According to ML-r²SCAN+rVV10, H15C16N4OF (F-43m) has a mean electron effective mass of 6 electron masses.

At the ML-r²SCAN+rVV10 level, IrCs2KCl6 (P-3m1) shows a mean electron effective mass of 1.7 electron masses.

According to ML-r²SCAN+U, YBrGeO5 (P-1) has a mean electron effective mass of 1.0 electron masses.

At the ML-r²SCAN+U level, Co4Cr2Dy2La4O21 (P3m1) shows a mean electron effective mass of 3 electron masses.

According to ML-DFT-r2SCAN, Ag3WO4Cl (P-43m) has a mean electron effective mass of 0.5 electron masses.

At the ML-r²SCAN+rVV10 level, C11H6F5PO2 (P-1) shows a mean electron effective mass of 6 electron masses.

At the ML-r²SCAN+U level, PbVO(PO4) (C2/c) shows a mean electron effective mass of 3 electron masses.

At the ML-DFT-r2SCAN level, Na2Cr2TiSe6 (C2/m) shows a mean electron effective mass of 2.3 electron masses.

At the ML-r²SCAN+rVV10 level, CaKSb (P4/nmm) shows a mean electron effective mass of 0.6 electron masses.

At the ML-r²SCAN+rVV10 level, Th2LiNa3Te6 (C2/m) shows a mean electron effective mass of 0.7 electron masses.

According to ML-DFT-r2SCAN, SnMnCaO4 (Pmc21) has a mean electron effective mass of 0.4 electron masses.

At the ML-r²SCAN+rVV10 level, La2TeS4 (C2/m) shows a mean electron effective mass of 0.6 electron masses.

At the ML-DFT-r2SCAN level, Ga2Sr2SiO7 (P21) shows a mean electron effective mass of 0.4 electron masses.

At the ML-DFT-r2SCAN level, W3TiTl2O12 (C2) shows a mean electron effective mass of 4 electron masses.

At the ML-DFT-r2SCAN level, MoFr4O5 (C2) shows a mean electron effective mass of 1.1 electron masses.

At the ML-DFT-r2SCAN level, AgCuCrHoS4 (P2/m) shows a mean electron effective mass of 1.5 electron masses.

According to ML-DFT-r2SCAN, Rb3SiH7 (P4mm) has a mean electron effective mass of 0.6 electron masses.

At the ML-r²SCAN+rVV10 level, Si3Ge5Te11 (P1) shows a mean electron effective mass of 0.5 electron masses.

According to ML-DFT-r2SCAN, CaGe3Te2Se2 (Pm) has a mean electron effective mass of 0.23 electron masses.

According to ML-r²SCAN+U, MoCu4Hf3Ba2O12 (P2/c) has a mean electron effective mass of 1.3 electron masses.

At the ML-r²SCAN+rVV10 level, Cs6Sn2Po3Te3 (P4/mnc) shows a mean electron effective mass of 0.5 electron masses.

According to ML-r²SCAN+rVV10, Ba2P2TeO9 (P-1) has a mean electron effective mass of 2.2 electron masses.

At the ML-DFT-r2SCAN level, InDy3Se6 (Pnnm) shows a mean electron effective mass of 0.5 electron masses.

At the ML-HSE06 with spin-orbit coupling where it matters level, InTlCl6 (Pmn21) shows a mean electron effective mass of 0.6 electron masses.